# Properties predicted by machine learning for possibly hypothetical materials (not simulated directly)

[ML-r²SCAN] cubic BaTbPt4 (space group F-43m): Im ε_inter at ħω = 3 eV = 13.6
[ML-r²SCAN] monoclinic Ca4La2Cu6Ge6Pd3 (space group C2/m): Im ε_inter at ħω = 3 eV = 9.2
[ML-r²SCAN] Ce2TeMoAs6 (space group P21/c): Im ε_inter at ħω = 3 eV = 16.6
[ML-r²SCAN] tetragonal Ca2Rh4PdSb3 (space group P-4m2): Im ε_inter at ħω = 3 eV = 8.6
[ML-r²SCAN] orthorhombic YNiAuIn3 (space group Pmma): Im ε_inter at ħω = 3 eV = 15.9
[ML-r²SCAN] orthorhombic LaCuGe3 (space group Cmmm): Im ε_inter at ħω = 3 eV = 15.1
[ML-r²SCAN] tetragonal Ba6Na2Ga9Sn (space group P4/mnc): Im ε_inter at ħω = 3 eV = 12.8
[ML-r2SCAN+rVV10] AuGeTe (space group C2): Im ε_inter at ħω = 3 eV = 16.7
[ML-r2SCAN+rVV10] Ca2CoGaBi (space group P4/mmm): Im ε_inter at ħω = 3 eV = 12.7
[ML-r2SCAN+rVV10] tetragonal Ba2Zn3RhSb4 (space group P-4m2): Im ε_inter at ħω = 3 eV = 12.8
[ML-r²SCAN] monoclinic Au3Al2Sn2 (space group C2/m): Im ε_inter at ħω = 3 eV = 12.9
[ML-r²SCAN] rhombohedral La6RuRh2Pt (space group R3): Im ε_inter at ħω = 3 eV = 15.1
[ML-r²SCAN] trigonal Te2AsPdRu9Au2 (space group P-3m1): Im ε_inter at ħω = 3 eV = 18.8
[ML-r²SCAN] tetragonal Rh2TiIn (space group I4/mmm): Im ε_inter at ħω = 3 eV = 23.9
[ML-r²SCAN] orthorhombic BaSnGe (space group Cmcm): Im ε_inter at ħω = 3 eV = 13.9
[ML-r²SCAN] tetragonal LaNiPdGe2 (space group I-4m2): Im ε_inter at ħω = 3 eV = 9.5
[ML-r²SCAN] SrMgTa5Al2InGe4 (space group Imm2): Im ε_inter at ħω = 3 eV = 16.3
[ML-r²SCAN] OCa2Co (space group P4/mmm): Im ε_inter at ħω = 3 eV = 6.02
[ML-r²SCAN] TiLiRhGa (space group F-43m): Im ε_inter at ħω = 3 eV = 17.6
[ML-r²SCAN] orthorhombic MgNi4Ga (space group Ima2): Im ε_inter at ħω = 3 eV = 9.4
[ML-r²SCAN] orthorhombic Pr2Pd3Ge5 (space group Ibam): Im ε_inter at ħω = 3 eV = 13.5
[ML-r²SCAN] Ta2Ni9S (space group P4/mmm): Im ε_inter at ħω = 3 eV = 22.3
[ML-r²SCAN] monoclinic ordered Nb0.5Ta2.5N2 (space group Pm): Im ε_inter at ħω = 3 eV = 16.3
[ML-r²SCAN] tetragonal LiHf (space group I41/amd): Im ε_inter at ħω = 3 eV = 12.4
[ML-r²SCAN] monoclinic Y4Zr8SeS (space group C2/m): Im ε_inter at ħω = 3 eV = 12.9
[ML-r²SCAN] NiSnN (space group P21/c): Im ε_inter at ħω = 3 eV = 13.4
[ML-r2SCAN+rVV10] BaSbF (space group C2/m): Im ε_inter at ħω = 3 eV = 4.69
[ML-r²SCAN] rhombohedral Ba3Te3IrAu6 (space group R3m): Im ε_inter at ħω = 3 eV = 9.8
[ML-r²SCAN] Hf8IrCu3 (space group P4/mmm): Im ε_inter at ħω = 3 eV = 15.8
[ML-r²SCAN] hexagonal Tb2MgB4PRu3 (space group P63mc): Im ε_inter at ħω = 3 eV = 14.5
[ML-r²SCAN] orthorhombic Ta5Ti3Nb16Ni3Ir3 (space group Cmc21): Im ε_inter at ħω = 3 eV = 18.8
[ML-r²SCAN] tetragonal Ni2Pt3ZnGa4 (space group P-4m2): Im ε_inter at ħω = 3 eV = 10.2